| Crystal | Space group | System | Theory | Remark | Result |
|---|---|---|---|---|---|
| Y9GaFe3Co2C10 | P31m | - | ML-r2SCAN | - | plasma frequency 1.55 eV |
| Si15BC16 | P4/m | - | ML-HSE06 | - | predicted band gap 0.22 eV |
| Ta2O5 | C2/m | V_O migration, ion charge: -2, path: the easiest | ML-HSE06 on a learned potential's paths | - | migration barrier 1.02 eV |
| gallium (010)/tugarinovite-structured molybdenum dioxide (−101) | - | - | ML-r²SCAN+rVV10 | this method failed a lab check | work of separation 1.08 J/m² |